Formula & Space group & System & Functional & Surface energy γ [J/m²] \\
\hline
Ti2Nb3V2HgB9 (11-22) & P-3m1 & - & ML-DFT-r2SCAN & 2.7 \\
ZnAl6SiP8 & P3m1 & (10-11) surface & ML-DFT-r2SCAN & 1.1 \\